Surrogate-model predictions

B1 NdSb (100) on top of cubic SrTe (100)
functional: surrogate r²SCAN+rVV10
remark: this method failed a lab check: work of separation
separation work: 0.89 J/m²

P63/mmc MnAs(10-10) on Pm-3m SrMnO3(100)
functional: surrogate r²SCAN+rVV10
remark: this method failed a lab check: work of separation
separation work: 1.5 J/m²

hexagonal YB2 (11-20) on top of antifluorite Na2O (110)
functional: surrogate r²SCAN+rVV10
remark: this method failed a lab check: work of separation
separation work: 2.15 J/m²

tetragonal Ti5Se4 (100) on top of tetragonal NbTe4 (110)
functional: surrogate r²SCAN+rVV10
separation work: 1.08 J/m²

I4/mmm La2BiO2(101) on Fm-3m ZrN(100)
functional: surrogate r²SCAN+rVV10
separation work: 1.28 J/m²

tetragonal NbAs (001) on top of tetragonal Pd4Se (100)
functional: surrogate r²SCAN+rVV10
separation work: 4.37 J/m²

hexagonal NiSb (0001) on top of MAX-phase Zr2InN (0001)
functional: surrogate r²SCAN+rVV10
separation work: 4.55 J/m²

hexagonal LaSeF (10-10) on top of tetragonal TmOI (001)
functional: surrogate r²SCAN+rVV10
separation work: 0.14 J/m²

Cmcm LaRh(001) on R-3m Bi2Se3(0001)
functional: surrogate r²SCAN+rVV10
remark: this method failed a lab check: work of separation
separation work: 1.69 J/m²

C2/c SrAl4O7(100) on P-3m1 SrZn2P2(0001)
functional: surrogate r²SCAN+rVV10
separation work: 0.64 J/m²

hexagonal YB2 (10-10) on top of hexagonal YGa2 (10-11)
functional: surrogate r²SCAN+rVV10
separation work: 3.47 J/m²

orthorhombic AlGaN2 (010) [wurtzite (10-10)] on top of trigonal BeF2 (10-10)
functional: surrogate r²SCAN+rVV10
separation work: 1.63 J/m²